ML estimates for materials that may not exist (not calculations)

Compound  Symmetry  System  Method  Remark  Result
La$_2$W$_3$Cu$_4$  Pnma  -  ML-r2SCAN  -  plasma frequency 2.27 eV
Ba$_7$HgTe$_7$  R3  -  ML-r2SCAN+rVV10  -  direction-averaged phonon thermal conductivity of the isotopically pure crystal at 300 K from the Boltzmann transport equation with r2SCAN 1.40 W m⁻¹ K⁻¹
amorphous Hf0.8La0.2O1.16N0.5 on GaN  -  -  ML-r2SCAN with hybrid band edges  a learned potential made the glass; this method failed a lab check  electron barrier height 1.21 eV
amorphous Si43Zr27Cu18Ni12 oxide  -  -  ML-r2SCAN  a learned potential made the glass  zero-frequency dielectric constant 9.8
CaGa$_4$Ag$_8$Sb  P4$_2$/mnm  -  ML-r2SCAN  -  predicted band gap 0.00 eV
Ga(010) on a SrF$_2$(111) (fluorite structure) substrate  -  -  ML-r2SCAN+rVV10 with HSE06 band edges  -  n-SBH 3.47 eV
Sr$_3$Mg$_2$Cu$_2$As$_4$  P$\bar{3}$m1  magnesium-site manganese  ML-HSE06  further charges may be stable  acceptor ionization energy (-/0) 0.79 eV
Th8C4O  P3m1  C and Th on each other's sites, charge: 0  ML-r2SCAN  -  energy cost of swapping two nearby atoms 6.73 eV
Ca$_2$PbTe$_3$  P4/nmm  -  ML-r2SCAN+rVV10  -  bulk modulus K 42.5 GPa
non-crystalline Ga-Si-O (cation ratio Ga:Si = 72:28)  -  -  an ML model of a learned potential  -  mass density ρ$_m$ 3.59 g/cm3
SrCr(AsO4)2  C2/m  -  ML-HSE06  -  electronic dielectric constant 3.72
Al0.8125Ga0.1875As/ZnSe on GaP0.5Sb0.5(001)  -  -  ML-HSE06 + spin-orbit coupling  this method failed a lab check  conduction band offset ΔE$_c$ (positive if lower in the first layer) -0.23 eV
NiAl(110) on a SrMoO$_4$(112) (scheelite structure) substrate  -  -  ML-r2SCAN+rVV10 with HSE06 band edges  -  n-SBH 0.85 eV
La$_4$SbPSe$_8$N$_2$  P2$_1$  -  ML-HSE06  -  predicted band gap 1.94 eV
Bi in Ta at 500 K  -  -  ML-r2SCAN  -  Gibbs free energy of grain boundary segregation -0.75 eV
TaFeC$_2$  Fmm2  -  ML-PBEsol + spin-orbit coupling  -  electron-phonon resistivity at 300 K 59 μΩ-cm